* non-crystalline SrO-doped SiO2 (16 mol% SrO): an ML model of a learned potential density 2.58 g/cm³
* non-crystalline SrO/Al2O3-doped SiO2 (19.9 mol% SrO and 4.7 mol% Al2O3): an ML model of a learned potential density 2.72 g/cm³
* non-crystalline SrO-doped SiO2 (18 mol% SrO): an ML model of a learned potential density 2.64 g/cm³
* non-crystalline Al2O3-GeO2-Sc2O3 (26.1 mol% Al2O3 and 23.1 mol% Sc2O3, balance GeO2): an ML model of a learned potential density 3.53 g/cm³
* non-crystalline Si0.72Sr0.2Ta0.08O1.55N0.19: an ML model of a learned potential density 3.29 g/cm³
* amorphous Si66Sc34 oxide: an ML model of a learned potential density 2.63 g/cm³
* amorphous Ge48Ta47Sc5 oxide: an ML model of a learned potential density 5.03 g/cm³
* amorphous As41S29Te30: an ML model of a learned potential density 4.33 g/cm³
* amorphous Ti48Si41Sc11 oxide: an ML model of a learned potential density 3.19 g/cm³
* non-crystalline S64Te22Ge14: an ML model of a learned potential density 3.22 g/cm³
* non-crystalline La2O3-SiO2-Al2O3 (26.3 mol% La2O3 and 24.1 mol% Al2O3, balance SiO2): an ML model of a learned potential density 4.08 g/cm³
* non-crystalline Si0.7Ti0.3O2: an ML model of a learned potential density 2.53 g/cm³
* non-crystalline S68As13Ge12Se7: an ML model of a learned potential density 2.62 g/cm³
* amorphous As16Sb39Ge13S15Se17: an ML model of a learned potential density 5.00 g/cm³
* non-crystalline S76Ga16Ge8: an ML model of a learned potential density 2.54 g/cm³
* amorphous Si79Ta21 oxide: an ML model of a learned potential density 3.22 g/cm³
* amorphous As73Ta20Ti7 oxide: an ML model of a learned potential density 4.37 g/cm³
* non-crystalline Sc2O3-doped SiO2 (18.3 mol% Sc2O3): an ML model of a learned potential density 2.58 g/cm³
* non-crystalline Si0.66Ta0.24Ti0.1O1.49N0.42: an ML model of a learned potential density 3.81 g/cm³
* non-crystalline Se74As22Te4: an ML model of a learned potential density 4.27 g/cm³
* amorphous Al69Ca16Mg11Si4 oxide: an ML model of a learned potential density 2.95 g/cm³
* non-crystalline Te45Si27Se22Sb6: an ML model of a learned potential density 4.13 g/cm³
* amorphous Si65Sr26Ta9 oxide: an ML model of a learned potential density 3.40 g/cm³
* non-crystalline Al0.59Ge0.41O1.3N0.27: an ML model of a learned potential density 3.42 g/cm³